Machine-learning estimates, not calculations

4H-SiC, Se on Si's site next to Te on C's site / ML-predicted HSE06 (remark: shallow levels aren't counted) / E_C − ε(+4/+2): 2.48 eV
θ-Al2O3 [C2/m], one S atom in place of a host O atom and an extra Mn atom between lattice sites on neighbouring sites / surrogate HSE06 / charge-conserving binding energy for S_O(0) + Mn_i(+1) → S_O–Mn_i(+1): 0.28 eV
monoclinic HfO2, F in place of one O atom beside substitutional As on the O sublattice / estimated HSE06 (remark: shallow levels aren't counted) / position of the +4/+3 level above the VBM: 1.86 eV